Ni2CuBaAsP3 (Pm, monoclinic) by ML-r2SCAN meta-GGA => vibrational free energy (1000 K) -362 meV/atom
KSbB2S6 (Cc, monoclinic), at T = 300 K by ML-r2SCAN meta-GGA => median free path (heat carriers) 5.1 nm
Zn15CaS16 (P3m1, trigonal) by ML-r²SCAN and HSE06 => highest polar longitudinal frequency 375 cm-1
Y4MnHgP2Pd7 (Cmcm, orthorhombic) by ML-r2SCAN meta-GGA => interband ε2 (0.5 eV) 55